Estimates, from a fitted model

Summary
Ba1 Si3
ML-estimated θ_D: 265 K